Output of a DFT surrogate for materials that may not exist (not first-principles results).

Calculations on Rb5Ag3Te4 (space group Pccm) with ML-DFT (r2SCAN) yield an electronic part of the relative permittivity at the r²SCAN level of 4.64.